# Machine-learning estimates for possibly hypothetical materials

- Y3ScIn5Ge15O16 [P422]: ML-r2SCAN meta-GGA Poisson ratio 0.299
- Ti6Mn6C3N5 [P3m1]: ML-r2SCAN meta-GGA Poisson ratio 0.200
- AgPt5 [C2/m]: ML-r2SCAN meta-GGA Poisson ratio 0.377
- MgSb2F12 [P-1]: ML-r²SCAN+rVV10 Poisson ratio 0.200
- Eu4Rh12C3N [P63mc]: ML-r2SCAN meta-GGA Poisson ratio 0.340
- Ba4O3F [Pm-3m]: ML-r2SCAN meta-GGA Poisson ratio 0.287
- ZrPtTi [P-62m]: ML-r2SCAN meta-GGA Poisson ratio 0.352
- Ca2LaPt2 [P21/m]: ML-r2SCAN meta-GGA Poisson ratio 0.333
- YIrSi [Pnma]: ML-r2SCAN meta-GGA Poisson ratio 0.274
- K4Ga9Cu20P3O16 [Pc]: ML-r²SCAN+rVV10 Poisson ratio 0.319
- Ir7Si4 [P-6m2]: ML-r2SCAN meta-GGA Poisson ratio 0.353
- ScRuGa4 [F-43m]: ML-r2SCAN meta-GGA Poisson ratio 0.285
- In2GaVF6 [R3]: ML-r²SCAN+U Poisson ratio 0.329
- Hg10H14CoN8O2 [P-1]: ML-r²SCAN+rVV10 Poisson ratio 0.359
- YAgMnCl6 [P-31c]: ML-r²SCAN+U+rVV10 Poisson ratio 0.352
- Zr3Te2S4 [P-62m]: ML-r²SCAN+rVV10 Poisson ratio 0.237
- Hf2MoCu [P4/mmm]: ML-r2SCAN meta-GGA Poisson ratio 0.344
- La5Zn2Si3Ni4Ge3 [Cmm2]: ML-r2SCAN meta-GGA Poisson ratio 0.296
- SrZnMo2O8 [Pmc21]: ML-r2SCAN meta-GGA Poisson ratio 0.312
- Y3Cr2Au [P4/mmm]: ML-r2SCAN meta-GGA Poisson ratio 0.283
- Zr27Ni3As26Au3 [Pn-3]: ML-r2SCAN meta-GGA Poisson ratio 0.282
- Sc11Mn3Al7Co3 [P4/mmm]: ML-r2SCAN meta-GGA Poisson ratio 0.227
- Rb2KNaO2 [Ibam]: ML-r2SCAN meta-GGA Poisson ratio 0.322
- Ag2HgSnTeSe3 [Cm]: ML-r²SCAN+rVV10 Poisson ratio 0.382
- Y6SiP2S3 [C2/m]: ML-r2SCAN meta-GGA Poisson ratio 0.220
- La6As2PS3 [F-43m]: ML-r²SCAN+rVV10 Poisson ratio 0.259
- Ac6Bi3O [Cmc21]: ML-r²SCAN+rVV10 Poisson ratio 0.312
- Na3AlTe3 [P21/c]: ML-r2SCAN meta-GGA Poisson ratio 0.327
- YVMnSi2 [I-4m2]: ML-r2SCAN meta-GGA Poisson ratio 0.229
- EuIrAl4Sb2 [P4/mmm]: ML-r2SCAN meta-GGA Poisson ratio 0.288
- CoNi2Zn4 [R-3m]: ML-r2SCAN meta-GGA Poisson ratio 0.333
- Ta6Os7Sn16 [Fm-3m]: ML-r2SCAN meta-GGA Poisson ratio 0.335